Compound; Theory; Remark; Predicted E_Tauc [eV]
amorphous Ge–As–Se (17 at.% Ge, 46 at.% As and 37 at.% Se); ML-r²SCAN with HSE06's shift; "a learned potential made the glass; this method failed a lab check"; 1.2